## Pd4Cu3Al2 [R-3m], (01-18) surface
ML-RPBE results
hydrogen adsorption energy calculated with the RPBE functional: -0.25 eV